Estimates, from a fitted model

For each compound: ML-estimated static relative permittivity; ML-estimated Debye characteristic temperature [K]; ML-estimated melting temperature [K]; ML-estimated enthalpy of formation [eV per atom]; ML-estimated bulk modulus B [GPa]
calcium zirconium tantalum oxide CaZrTa2O8 27.9 453 2158 -3.39 154
zirconium fluoride ZrF3 [P63/m] 7.5 304 1079 -3.67 36.0
CaMn(BO3)2 9.7 613 1548 -2.62 127
Fe2Te3O12 14.1 487 1343 -1.29 130
calcium gadolinium cobalt oxide Ca4GdCo3O10 14.9 449 1795 -2.53 142
Ca2CdWO6 22.0 415 2029 -2.63 137
erbium titanium niobium oxide ErTiNbO6 25.5 481 1981 -3.36 160
FeTiTa4Ba2O15 44.0 396 1825 -3.08 144
ZrNa4O10C4 7.2 390 989 -2.02 39.9
Pb0.93Zn0.07SnO3 49.5 360 1461 -1.65 137
NaBeAl5Ge2O13 7.9 644 1654 -2.95 134
iron gallium nitride Fe2GaN3 17.7 504 1611 -0.32 160
GaSmSi2O7 9.8 523 1766 -3.16 142
Tb2Ge3O9 10.1 444 1756 -2.74 128
Eu2Re2O7 19.4 414 1959 -2.53 185
sodium rubidium molybdenum oxide NaRbMoO4 [Fd-3m] 6.0 296 1104 -2.20 37.3
NiFe3Yb6SeS12 17.4 266 1552 -1.57 69
iron tungsten nitride Fe8W11N28 22.6 416 1578 -0.22 199
calcium zirconium zinc fluoride CaZrZnF8 8.5 377 1110 -3.68 64
CuB1.7Rh0.3O4 7.4 658 1444 -1.99 170
LaK3Si2O7 8.9 402 1608 -3.00 66
CuK4Si2O7 6.4 383 1326 -2.40 52
Ga6Ta2Gd2Ca8O25 17.8 440 1932 -3.07 128
magnesium zinc tungsten oxide Mg0.75Zn0.25WO4 13.0 426 1527 -2.49 155